Estimates, from a fitted model

Columns: ML-estimated band-gap energy [electron-volts]; ML-estimated Debye θ [K]; ML-estimated enthalpy of formation from the elements [eV/atom]
Sn₂SbSe₀.₀₇I₃S₁.₉₃ | 1.6, 150, -0.40
KZn₂GaO₄ | 3.7, 390, -2.0
Cs₂.₂₅K₀.₇₅AuO (Pm-3m) | 1.8, 120, -0.9
CdInGaTe₄ | 1.5, 180, -0.45
ZrP₂S₇ | 2.2, 230, -0.77
Sn₀.₉₂Ti₀.₀₈O | 1.7, 280, -1.6
Lu₂W₄O₁₁ | 0.9, 390, -2.6
KCa₂V₃O₁₀ | 2.9, 380, -2.7
As₂S₂Cl₂F₁₁ | 4.9, 160, -1.6
Mg₁.₉₄Co₀.₀₆CO₃ | 4.3, 650, -2.4
Ag₃SI₀.₂Br₀.₈ | 1.1, 140, -0.23
LuBr3 | 5.3, 140, -2.1
CsInGa₂CuSe₆ | 1.9, 200, -0.8
Rb₀.₉₈Na₀.₀₂ClO₄ | 7.9, 220, -0.75
Sn₀.₈₁Ca₀.₁₉Se | 0.76, 220, -0.73
LiGa₀.₇In₀.₃Te₂ | 1.8, 190, -0.70
Nd₂Sn₅Ir₆Se₁₅S₇ | 0.9, 220, -0.69
K₂Si₂Se₅ | 2.9, 160, -1.0
Ba₃YTe₄.₉₉S₀.₀₁ | 1.1, 170, -1.8
Sr3Li3Nb3Sn2O16 | 3.8, 470, -2.8
chalcopyrite magnesium germanium phosphide | 2.1, 400, -0.41
KIn₂BiO₅ | 2.9, 340, -1.7
BaYCuS₃ (Cmcm) | 2.4, 290, -2.0
Al₁.₉₆Pt₀.₀₄O₃ | 5.9, 970, -3.4
K₂Cd(TeO₃)₂ | 4.0, 250, -1.5
Zn0.03Cd0.97Cu2SnSe4 | 0.9, 220, -0.45
KTa₀.₀₈Nb₂.₉₂W₂O₁₂ | 2.1, 400, -2.6
Al₀.₉₉Sn₀.₀₁Sb₀.₉₆Te₀.₀₄ | 1.6, 280, -0.26
AgTlGa2S4 | 2.5, 220, -0.68
Eu₂BeAs₂ | 0.75, 260, -1.1
Hf0.95Ge0.05Se2 | 1.2, 190, -1.4
LaB₀.₅Bi₀.₅S₃ | 1.9, 240, -1.5